Machine-learning estimates for materials that may not exist:

When a-Y<sub>84</sub>Hf<sub>10</sub>B<sub>6</sub> is calculated with ML-r2SCAN (remark: a learned potential made the glass; the modulus is about 15% above a fully relaxed glass's), the Young's modulus is 40.2 GPa.
When MoCoZn<sub>2</sub> (space group P4mm, #99) is calculated with ML-r2SCAN, the plasma frequency is 4.43 eV.
When the (Zn_Cu + Cu_Zn) defect complex in CuZn<sub>2</sub>AlS<sub>4</sub> (space group Pc, #7) (charge: 0) is calculated with ML-r2SCAN, the energy to exchange two nearby atoms is 0.22 eV.
We ran ML-r2SCAN+rVV10 on Nb<sub>2</sub>Se<sub>3</sub>(10-1) on an AlSb(110) substrate (remark: this method failed a lab check) and found that its work of separation is 0.36 J/m².
When melt-quenched amorphous Ta<sub>0.49</sub>Al<sub>0.35</sub>Si<sub>0.09</sub>Hf<sub>0.07</sub>O<sub>1.19</sub>N<sub>0.586</sub> is calculated with ML-r2SCAN+rVV10 (remark: a learned potential made the glass), the density is 6.91 g/cm³.
When the Cr<sub>3</sub>Pd<sub>3</sub>Pt<sub>9</sub>Rh(1 1 1) surface (space group Pm-3m, #221) is calculated with ML-RPBE, the adsorption energy of H by RPBE is -0.42 eV.
When silicon mononitride (space group P6<sub>3</sub>mc, #186) (temperature: 300) is calculated with ML-r2SCAN+rVV10, the mean lattice thermal conductivity with one isotope of each element at 300 K by the Boltzmann equation in r2SCAN is 273 W/(m K).
We ran ML-r2SCAN+U and HSE06 on Gd<sub>6</sub>Er<sub>3</sub>V<sub>2</sub>Cr<sub>3</sub>O<sub>21</sub> (space group P31m, #157) and found that its static permittivity is 17.7.
When a Hf<sub>5</sub>Al<sub>3</sub>N(10-10) contact on Ag<sub>2</sub>BaSnS<sub>4</sub>(100) is calculated with ML-r2SCAN+rVV10 with HSE06 band edges (remark: this method failed a lab check), the electron barrier is 0.84 eV.
When the (010) surface of Mn2ZnSnS4 (space group Pmn21) (from the bulk band edges) is calculated with ML-r2SCAN, the ionization potential is 5.54 eV.
When Ge in dilute solid solution in zirconium (space group P6<sub>3</sub>/mmc, #194) is calculated with ML-r2SCAN, the heat of solution from its element is -1.07 eV.
We ran ML-HSE06 on W<sub>Ta</sub> in yttrium orthotantalate (space group P2/c, #13) (remark: further charges may be stable) and found that its transition level above valence band (0/-1) is 4.64 eV.
When Ba<sub>3</sub>Gd<sub>4</sub>Ru<sub>2</sub>Pt<sub>6</sub>O<sub>25</sub> (space group Ibca, #73) is calculated with ML-r2SCAN, the mean electron mass is 3.2 electron masses.
We ran an ML model of a dielectric-dependent hybrid + SOC on the SrZrO<sub>3</sub>/CaZr<sub>x</sub>Ti<sub>1−x</sub>O<sub>3</sub> (x = 0.75) interface, strained to LaAl<sub>0.75</sub>Sc<sub>0.25</sub>O<sub>3</sub> (001) (remark: this method failed a lab check) and found that its hole barrier from the first layer into the second is -0.11 eV.
When neutral V<sub>Sc</sub> in ScMg<sub>2</sub>Ag<sub>8</sub> (space group C2/m, #12) (Sc-rich) is calculated with ML-r2SCAN, the defect formation energy is 2.03 eV.
We ran an ML model of the study of a defect (r2SCAN, against HSE06's band edges) on V<sub>O</sub> in LaCdB<sub>5</sub>O<sub>10</sub> (space group P2<sub>1</sub>/c, #14) (remark: further charges may be stable) and found that its defect's formation energy in mid-gap, under the growth that favours it is 2.19 eV.
We ran ML-r2SCAN on Sm on InGaP2(001) and found that its interface energy is -3.68 J/m².
We ran ML-r2SCAN on ordered Zr<sub>1.5</sub>Ti<sub>1.5</sub>Cu<sub>2</sub>W (space group Amm2, #38) and found that its shear modulus is 52 GPa.
We ran ML-r2SCAN+U on MnAl<sub>2</sub>SeO<sub>8</sub> (space group Cmmm, #65) (remark: without LO-TO splitting) and found that its top optical phonon is 838 cm⁻¹.
When LaSn<sub>3</sub>(110) on a NaInSe<sub>2</sub>(10-14) substrate is calculated with ML-r2SCAN+rVV10 (remark: this method failed a lab check), the work of separation is 0.79 J/m².
We ran ML-r2SCAN on Sc<sub>3</sub>Pd<sub>2</sub>Sb (space group P4/mmm, #123) and found that its predicted band gap is 0.00 eV.
When the TiTe<sub>2</sub>–1L SnS interface is calculated with ML-r2SCAN+rVV10 with HSE06 band edges (remark: this method failed a lab check), the electron barrier is 1.72 eV.
We ran ML-r2SCAN on Si in dilute solid solution in aluminium (space group Im-3m, #229) and found that its heat of solution from its element is 0.73 eV.
When Zr<sub>6</sub>CoIrPd<sub>3</sub>Se<sub>2</sub> (space group Cmmm, #65) is calculated with ML-PBEsol + SOC, the resistivity at 300 K is 84 μΩ cm.
When Rb<sub>3</sub>ZnCl<sub>5</sub> (space group Pnma, #62) is calculated with ML-r2SCAN+rVV10, the predicted band gap is 5.10 eV.
We ran ML-r2SCAN on Tl<sub>2</sub>Pb<sub>2</sub>ZrO<sub>5</sub> (space group C2/m, #12) and found that its electronic permittivity is 6.95.
When the (10-11) surface of RaSr2P2 (space group P-3m1) is calculated with ML-r2SCAN+rVV10, the ionization potential is 3.01 eV.
When Se<sub>Sb</sub> in Ti<sub>2</sub>Pt<sub>2</sub>BiSb (space group Pm, #6) (under the most favorable growth conditions for the defect) is calculated with ML-r2SCAN with HSE06 band edges (remark: further charges may be stable), the formation energy with Fermi level in mid gap is 1.54 eV.
We ran ML-r2SCAN+rVV10 with HSE06 band edges on Fm-3m Mg2Si(111) on I-42d AgInS2(101) and found that its valence offset (film less substrate) is 1.15 eV.
We ran ML-r2SCAN on Zr<sub>2</sub>ZnPtGa<sub>2</sub> (space group P-6m2, #187) and found that its plasma frequency is 3.85 eV.
We ran ML-r2SCAN+rVV10 with HSE06 band edges on the Hf(10-10)–1L GaTe interface (remark: this method failed a lab check) and found that its electron barrier is 1.20 eV.
We ran ML-r2SCAN+D3 on melt-quenched amorphous Ge<sub>21</sub>Si<sub>8</sub>S<sub>71</sub> (remark: a learned potential made the glass) and found that its formation energy is -0.32 eV/atom.